Surrogate-model predictions

With ML-r²SCAN+rVV10, we obtain for the SrNbO3(010) (Pnma)/SrMg2Sb2(0001) (P-3m1) interface (remark: this method failed a lab check: work of separation) an ideal work of separation of 1.4 J/m^2.
Calculations on the Ti(0001) (P63/mmc)/NiGe(101) (Pnma) interface with ML-r²SCAN+rVV10 yield an ideal work of separation of 4.2 J/m^2.
Calculations on Pm-3m YPd3(111) on Pm-3n Mo3Si(111) with ML-r²SCAN+rVV10 yield an ideal work of separation of 3.3 J/m^2.
Calculations on the Sr3SnO(110) (Pm-3m)/Ti5Si3(10-10) (P63/mcm) interface with ML-r²SCAN+rVV10 yield an ideal work of separation of 1.5 J/m^2.
With ML-r²SCAN+rVV10, we obtain for the ZrB2(10-11) (P6/mmm)/Mo(111) (Im-3m) interface an ideal work of separation of 3.9 J/m^2.
Calculations on Fm-3m ZrN(100) on P-4m2 InGaAs2(001) [zincblende (100)] with ML-r²SCAN+rVV10 (remark: this method failed a lab check: work of separation) yield an ideal work of separation of 1.2 J/m^2.
With ML-r²SCAN+rVV10, we obtain for the B13C2(01-15) (R-3m)/ScAl3(100) (Pm-3m) interface an ideal work of separation of 3.3 J/m^2.
With ML-r²SCAN+rVV10, we obtain for the V5Si3(110) (I4/mcm)/Sr2Nb2O7(010) (Cmc21) interface (remark: this method failed a lab check: work of separation) an ideal work of separation of 1.5 J/m^2.
With ML-r²SCAN+rVV10, we obtain for P63/mmc Sm(0001) on P6/mmm CoSn(20-21) an ideal work of separation of 2.9 J/m^2.
Calculations on the Ni(100) (Fm-3m)/FeNi3(110) (Pm-3m) interface with ML-r²SCAN+rVV10 yield an ideal work of separation of 4.5 J/m^2.
With ML-r²SCAN+rVV10, we obtain for the YSi2(10-11) (P6/mmm)/Ti2GaC(0001) (P63/mmc) interface an ideal work of separation of 3.6 J/m^2.
With ML-r²SCAN+rVV10, we obtain for the KCuO2(010) (Cmcm)/LiF(100) (Fm-3m) interface an ideal work of separation of 0.2 J/m^2.
With ML-r²SCAN+rVV10, we obtain for the Nb(110) (Im-3m)/FeSe2(101) (Pnnm) interface (remark: this method failed a lab check: work of separation) an ideal work of separation of 3.1 J/m^2.
Calculations on the CrB4(101) (Pnnm)/Ca(100) (Fm-3m) interface with ML-r²SCAN+rVV10 yield an ideal work of separation of 2.7 J/m^2.
Calculations on Fm-3m ThSe(100) on P63mc BeO(10-10) with ML-r²SCAN+rVV10 (remark: this method failed a lab check: work of separation) yield an ideal work of separation of 1.2 J/m^2.
Calculations on the TaMoN(001) (P4/nmm)/BaF2(111) (Fm-3m) interface with ML-r²SCAN+rVV10 (remark: this method failed a lab check: work of separation) yield an ideal work of separation of 0.9 J/m^2.